Please note that all values here are machine-learned estimates of the indicated method's results, not actual calculations or measurements. Some random noise has been added.

In the ML-r2SCAN meta-GGA description of the scandium interstitial placed at the Zr-on-Ge(001) interface (remark: an idealized interface), the interfacial segregation energy (energy at the preferred interface site, taking the semiconductor interior as zero) is -3.5 eV.
The ML-r2SCAN meta-GGA data give the interfacial dopant segregation energy for an interstitial nitrogen atom at the interface of CoSi2 on Ge(111) (remark: an idealized interface) as -1.3 eV.
In this work, the segregation energy per atom (most stable interface position minus a position inside the semiconductor) for an interstitial chromium atom at the plane of contact between ScNiSi (relaxed from COD 1523283) and Si(001) (remark: an idealized interface) at the ML-r2SCAN meta-GGA level is -1.6 eV.
ML-r2SCAN meta-GGA predicts the dopant segregation energy (positive if the dopant prefers the semiconductor interior to every interface site) for bismuth on a host lattice site at the interface of Si(110) with an overlayer of Ti (remark: an idealized interface) to be -0.8 eV.
Q: What is the ML-r2SCAN meta-GGA solute segregation energy (energy with the dopant at its preferred interface site less that with it in the semiconductor) for interstitial chromium at the plane of contact between YGe and Si(001) (remark: an idealized interface)? A: about -0.7 eV.
System: one tellurium atom in place of a host Si atom at the junction of Li (bcc) and Si(001) (remark: an idealized interface); functional: ML-r2SCAN meta-GGA; interfacial segregation energy (energy at the preferred interface site, taking the semiconductor interior as zero): -4.5 eV.
